Machine-learning estimates, not calculations

Within ML-predicted r²SCAN+rVV10, Pd (111) on a B-terminated aluminium diboride-structured TiB2 (0001) substrate (remark: this method has passed no lab check, and failed one on pairs that react) is found to have a work of separation W_sep of 4.5 J/m^2.